# A fitted model's guesses for possibly hypothetical materials

Sc₆Te₂S (Pnma, orthorhombic) was studied in ML-r²SCAN+rVV10, where its E_coh per atom equals 4.85 eV/atom.
Within ML-r2SCAN, ZrHf₂C₃ (Immm, orthorhombic) is found to have an E_coh per atom of 7.95 eV/atom.
TiHgBaTe₄ (I4̄, tetragonal) was studied in ML-r2SCAN, where its E_coh per atom equals 3.23 eV/atom.
Within ML-r²SCAN+rVV10, Ga₁₀HfAs₈S (P6̄m2, hexagonal) is found to have an E_coh per atom of 3.68 eV/atom.
LaYPtPd (Amm2) was studied in ML-r2SCAN, where its E_coh per atom equals 5.56 eV/atom.
SnCdGeAsP (Pmm2, orthorhombic) was studied in ML-r²SCAN+rVV10, where its E_coh per atom equals 3.16 eV/atom.
Within ML-r2SCAN, FeCu₃BaF₁₁ (R3c, rhombohedral) is found to have an E_coh per atom of 4.19 eV/atom.
Pb2Y2Fe (C2/m) was studied in ML-r2SCAN, where its E_coh per atom equals 4.09 eV/atom.
Within ML-r2SCAN, W₅F₄P₄ (I4/m, tetragonal) is found to have an E_coh per atom of 5.59 eV/atom.
Sr6Ca5Mn3Ni2Au2 (Pmmm) was studied in ML-r2SCAN, where its E_coh per atom equals 2.81 eV/atom.
Within ML-r2SCAN, Ba₃WCa₃ (P6₃/m, hexagonal) is found to have an E_coh per atom of 2.73 eV/atom.
Within ML-r2SCAN, Zn₉Si₂Ni₆Ge (R3m, rhombohedral) is found to have an E_coh per atom of 3.23 eV/atom.
Within ML-r²SCAN+rVV10, BiTl₂NaBr₈ (P4₂/mmc, tetragonal) is found to have an E_coh per atom of 2.56 eV/atom.
Ag₅Ca₆ (Immm, orthorhombic) was studied in ML-r2SCAN, where its E_coh per atom equals 2.65 eV/atom.
GaCu₃S₄ (Pmn2₁, orthorhombic) was studied in ML-r2SCAN, where its E_coh per atom equals 3.79 eV/atom.
Ni₉GaZn₅Y₆ (P321, trigonal) was studied in ML-r2SCAN, where its E_coh per atom equals 4.06 eV/atom.
BiSrF5 (Cc) was studied in ML-r²SCAN+rVV10, where its E_coh per atom equals 4.62 eV/atom.
Within ML-r²SCAN+rVV10, SnAg₂Na₄F₈ (I4/mmm, tetragonal) is found to have an E_coh per atom of 3.80 eV/atom.
Ni₃La₄Sb₈ (P2₁2₁2, orthorhombic) was studied in ML-r2SCAN, where its E_coh per atom equals 4.27 eV/atom.
Within ML-r²SCAN+rVV10, K3Se (Imm2) is found to have an E_coh per atom of 2.22 eV/atom.
Within ML-r2SCAN, PaK₃Cs₂N₂O₉ (P1̄, triclinic) is found to have an E_coh per atom of 4.51 eV/atom.
Within ML-r2SCAN, ordered Sn₀.₅Ge₀.₅C (P1, triclinic) is found to have an E_coh per atom of 5.27 eV/atom.
La₂CaS₄ (Fd3̄m, cubic) was studied in ML-r²SCAN+rVV10, where its E_coh per atom equals 5.59 eV/atom.
La₂₄TeHf₁₁O₆₀ (Pm, monoclinic) was studied in ML-r2SCAN, where its E_coh per atom equals 7.16 eV/atom.